Machine-learning estimates for materials that may not exist (not first-principles results):

When the (110) TmRu4B4 surface (P42/n, No. 86) is calculated with ML-r2SCAN meta-GGA, the workfunction is 3.46 eV.
When the (021) SnNiV2 surface (F222, No. 22) is calculated with ML-r2SCAN meta-GGA, the workfunction is 4.27 eV.
When the (10-13) surface of In4Ag3Sb4PdS16 (P3m1) is calculated with ML-r2SCAN meta-GGA, the workfunction is 5.42 eV.
When the (110) Ir3Al5 surface (C2/c, No. 15) is calculated with ML-r2SCAN meta-GGA, the workfunction is 4.45 eV.